Rough figures, taken from calculations and perturbed at random

alpha-Al2O3, Y-on-Al substitution directly beside the Si-on-Al substitution
functional: approximate HSE06
complex binding energy, Si_Al(-1) + Y_Al(0) → Si_Al–Y_Al(-1): 0.74 eV

wurtzite AlN, vacancy of Al next to interstitial H
functional: approximate HSE06
remark: v_Al can rearrange into a lower defect
binding energy (positive if they attract) (v_Al(-2) + H_i(+1) → v_Al–H_i(-1)): 3.83 eV